Estimates for ideal, clean interfaces

ML-estimated r2SCAN+rVV10 predicts that Ir(111) on ZrO2-ended BaZrO3(001) (cubic perovskite structure) (remark: this method failed a lab check: a work of adhesion's change between two substrates) has a reversible work per unit area to separate the interface into two free surfaces of 1.32 J/m2.